Estimates, from a fitted model

# ML-estimated E_g [eV]; ML-estimated elastic modulus [GPa]; ML-estimated melting point [K]; ML-estimated atomic volume Ω [Å³]; ML-estimated high-frequency dielectric constant
AgCs2SbSe4 is 1.56 20 860 35.2 5.2
Al0.86Y0.14N is 4.80 240 2284 11.23 4.50
Sr2Pb2O5 is 1.78 110 1599 16.04 5.3
BaNiSO is 1.03 76 1656 19.01 5.9
ZnAgPSe4 is 2.13 49 945 23.6 7.3
Li2Ga2SiS6 is 4.07 56 1152 20.4 4.61
VCd4Sb2I6 is 1.67 26 781 35.4 6.2
Rb0.95Cs0.05LaTe2 is 2.56 37 1463 40.6 5.6